Machine-learning estimates, not calculations

3C-SiC (F-43m), Ca on C's site next to Li on C's site | ML-HSE06 (remark: shallow levels aren't counted) | (0/-1) level relative to the valence band maximum: 1.54 eV
monoclinic HfO2 (P21/c, #14), Mo(Hf)–Sc(Hf) pair | estimated HSE06 (remark: shallow levels aren't counted) | (+2/+1) level relative to the valence band maximum: 0.14 eV